# A fitted model's guesses for real and hypothetical materials (not first-principles results)

When Bi2 Rb4 Se2 Sn1 Zn1 (No. 5) is calculated with ML-r2SCAN meta-GGA, the average LTC at room temperature excluding isotope scattering, from r2SCAN Boltzmann transport calculations is 0.46 W m-1 K-1.

We ran ML-r2SCAN meta-GGA on Ca3 O42 Si9 W7 (No. 215) (temperature: 300) and found that its average LTC at room temperature excluding isotope scattering, from r2SCAN Boltzmann transport calculations is 2.23 W m-1 K-1.

We ran ML-r2SCAN+rVV10 on Ag1 Al6 In1 O1 S9 Se1 (No. 9) (T = 300 K) and found that its κ_lat without phonon-isotope scattering is 1.70 W m-1 K-1.

When Pb5 S4 Se1 (No. 12) (T = 300 K) is calculated with ML-r2SCAN+rVV10, the κ_lat without phonon-isotope scattering is 1.20 W m-1 K-1.

When ScV3O9 (P21/m) is calculated with ML-r2SCAN meta-GGA, the average LTC at room temperature excluding isotope scattering, from r2SCAN Boltzmann transport calculations is 3.4 W m-1 K-1.

We ran ML-r2SCAN+U on Co1 Mg5 O6 (No. 12) (T = 300 K) and found that its κ_lat without phonon-isotope scattering is 24.1 W m-1 K-1.

When Y2Zr4SN2O11 (Cmm2) is calculated with ML-r2SCAN meta-GGA, the average LTC at room temperature excluding isotope scattering, from r2SCAN Boltzmann transport calculations is 3.3 W m-1 K-1.

We ran ML-r2SCAN meta-GGA on C7H8O2S (P21/c) and found that its average LTC at room temperature excluding isotope scattering, from r2SCAN Boltzmann transport calculations is 1.46 W m-1 K-1.